* BaHfN2 (P4/nmm), C on N's site, in the growth that favours it most: ML-r²SCAN with HSE06 band edges (remark: further charges may be stable) formation energy with Fermi level in mid gap 1.7 eV